ML-r2SCAN+rVV10 predicts that amorphous As5S60Se35 (remark: a learned potential made the glass) has an elastic modulus of 11 GPa.

ML-r2SCAN+rVV10 predicts that amorphous Cu73Mg22K5 oxide (remark: a learned potential made the glass) has an elastic modulus of 77 GPa.

ML-r2SCAN+rVV10 gives TaWTiOx glass (Ta:W:Ti = 49:42:9) (remark: a learned potential made the glass) an elastic modulus of 59 GPa.

ML-r²SCAN gives glassy Ni–W–B (60 at.% Ni, 13 at.% W and 27 at.% B) (remark: a learned potential made the glass; the modulus is about 15% above a fully relaxed glass's) an elastic modulus of 172 GPa.

ML-r2SCAN+rVV10 gives C–S glass (41 at.% C and 59 at.% S, 2.050 g/cm3) (remark: a learned potential made the glass) an elastic modulus of 30 GPa.

ML-r²SCAN predicts that glassy Co–Ta–Mg (58 at.% Co, 29 at.% Ta and 13 at.% Mg) (remark: a learned potential made the glass; the modulus is about 15% above a fully relaxed glass's) has an elastic modulus of 135 GPa.

ML-r²SCAN gives glassy Co–Mo–Sc (77 at.% Co, 15 at.% Mo and 8 at.% Sc) (remark: a learned potential made the glass; the modulus is about 15% above a fully relaxed glass's) an elastic modulus of 146 GPa.

ML-r2SCAN+rVV10 gives Sn-In-Ga-O glass (cation ratio Sn:In:Ga = 58:31:11) (remark: a learned potential made the glass) an elastic modulus of 122 GPa.

ML-r2SCAN+rVV10 gives amorphous Ga33Sb17Ge13Te37 (remark: a learned potential made the glass) an elastic modulus of 39 GPa.

ML-r²SCAN predicts that glassy Fe–Si–B–P (68 at.% Fe, 11 at.% Si, 12 at.% B and 9 at.% P) (remark: a learned potential made the glass; the modulus is about 15% above a fully relaxed glass's) has an elastic modulus of 166 GPa.

ML-r2SCAN+rVV10 predicts that Zr-Sc-O-N glass (cation ratio Zr:Sc = 53:47, N/(N+O) = 0.5) (remark: a learned potential made the glass) has an elastic modulus of 148 GPa.

ML-r²SCAN gives glassy Ta–Ti–Si (42 at.% Ta, 34 at.% Ti and 24 at.% Si) (remark: a learned potential made the glass; the modulus is about 15% above a fully relaxed glass's) an elastic modulus of 158 GPa.